Be31MgO32 (space group Fmm2) was studied in ML-DFT (r2SCAN), where its shear elastic modulus equals 139 GPa.

Ti4CoZr (space group P4/mmm) was studied in ML-DFT (r2SCAN), where its room-temperature resistivity equals 50 micro-ohm cm.

the Sc2Pt/InGaP2(001) interface was studied in ML-DFT (r2SCAN), where its interfacial energy per unit area (γ_int) equals -0.77 J m-2.

Within ML-HSE06 + SOC, In0.9375Al0.0625P/AlAs on a (001) In0.5625Ga0.4375As substrate (remark: this method failed a lab check) is found to have a conduction band discontinuity ΔEc (positive if higher in AlAs) of 0.24 eV.